LaScN2 [R-3m] by ML-r2SCAN -> hole Fröhlich parameter α<sub>h</sub> 0.98
rhombohedral SrMg<sub>2</sub>In<sub>4</sub>Al [R-3m] by ML-r2SCAN -> 400–700 nm absorption cross section per volume of a sphere in water in the small-particle limit 8.76 μm²/μm³
Ca2NCl [R-3m] by ML-r2SCAN -> band center of the strongest IR absorption 325 1/cm
ScRhMg2 [Cmcm] by ML-r2SCAN -> absorptive part ε<sub>2</sub> of the interband dielectric function averaged from 800 to 2500 nm 34.8